Estimated by a model fitted to DFT

Calculations on C substituting for Ga next to an extra, interstitial Li atom in wurtzite GaN with ML-estimated HSE06 yield a complex binding energy with E_F at mid-gap of 0.32 eV.

With ML-HSE06, we obtain for O substituting for C beside Ga replacing a Si atom in 3C-SiC a binding energy of the neutral pair of 3.42 eV.

With surrogate HSE06, we obtain for the H interstitial and substitutional As on the O site on neighbouring sites in rutile (TiO2) a binding energy (positive if they attract) (As_O(-1) + H_i(+1) → As_O–H_i(0)) of 0.3 eV.

With ML-estimated HSE06, we obtain for the K_Ca-Be_i pair in CaF2 [Fm-3m] a binding energy for K_Ca(0) + Be_i(+2) → K_Ca–Be_i(+2) of 0.41 eV.

With ML-HSE06, we obtain for Cu on the W sublattice next to a vacancy on the W sublattice in 2H-WSe2 [P63/mmc] a pair binding energy at total charge 0 of 1.44 eV.

Calculations on the nearest-neighbour configuration of the In-on-Zr substitution and the N_i defect in monoclinic ZrO2 with ML-HSE06 yield a complex binding energy, In_Zr(-1) + N_i(+2) → In_Zr–N_i(+1) of 0.82 eV.

Calculations on a complex of substitutional nitrogen on the oxygen sublattice and scandium substituting for indium in cubic In2O3 with estimated HSE06 yield a pair binding energy for a Fermi level at the host's own trapped hole's level of -0.15 eV.

With surrogate HSE06, we obtain for the Cu_Si-La_Hf pair in HfSiO4 [I41/amd] a complex binding energy, Cu_Si(0) + La_Hf(-1) → Cu_Si–La_Hf(-1) of 0.38 eV.